{"compound": "orthorhombic ThNb2Co", "space_group": "No. 62", "method": "ML-r²SCAN+rVV10", "energy of formation [eV per atom]": 0.01}
{"compound": "Cs7CoPb8", "space_group": "Pa-3", "method": "ML-r²SCAN+rVV10", "predicted band gap [eV]": 0.72}
{"compound": "LaGe on GaN(000-1)", "method": "ML-r2SCAN", "interface energy [J/m²]": 0.95}
{"compound": "tetragonal Y4Au5In", "space_group": "No. 123", "system": "(101) slab", "method": "ML-BEEF-vdW, on RPBE's structures", "adsorption energy of OH by BEEF-vdW [eV]": -1.83}
{"compound": "tetragonal Ti2MoPt", "space_group": "No. 123", "method": "ML-r2SCAN", "predicted band gap [eV]": 0.00}
{"compound": "rhombohedral RbK2Cu3P2", "space_group": "No. 166", "method": "ML-r²SCAN+rVV10", "mean lattice thermal conductivity with one isotope of each element at 300 K by the Boltzmann equation in r2SCAN [W/(m K)]": 1.38}
{"compound": "hexagonal CaAl12O19", "space_group": "No. 186", "method": "ML-r2SCAN", "mean electron mass [electron masses]": 0.45}
{"compound": "Si4Ge2WSe2O15", "space_group": "P21/m", "method": "ML-r2SCAN", "electronic permittivity by r2SCAN": 3.10}
{"compound": "monoclinic EuCl2·2H2O", "space_group": "No. 15", "method": "ML-r²SCAN+rVV10", "shear modulus [GPa]": 13.5}
{"compound": "Cu2SiO4", "space_group": "Fddd", "method": "ML-HSE06", "predicted band gap [eV]": 3.77}
{"compound": "Mg3Sc2TaN6", "space_group": "C2/m", "system": "(130) surface", "method": "ML-r2SCAN", "surface energy [J/m²]": 1.17}
{"compound": "orthorhombic Sm2S3", "space_group": "No. 62", "system": "(001) slab", "method": "ML-r2SCAN", "remark": "4f levels left out", "ionization potential [eV]": 5.60}
{"compound": "tetragonal Ag2ZnSiS4", "space_group": "No. 82", "method": "ML-r2SCAN", "electronic permittivity": 5.84}
{"compound": "Ga (010) on MgAl2O4 (001)", "method": "ML-r²SCAN+rVV10 with HSE06 band edges", "electron barrier [eV]": 3.75}
{"compound": "monolayer MoS2 on Td-WTe2", "method": "ML-r²SCAN+rVV10", "unrelaxed work of separation [J/m²]": 0.27}
{"compound": "monoclinic RhSbP", "space_group": "No. 14", "system": "Ge incorporated on the P sublattice (Ge_P), optimal growth conditions for forming the defect", "method": "ML-r²SCAN with HSE06 band edges", "remark": "further charges may be stable", "formation energy with Fermi level in mid gap [eV]": 0.33}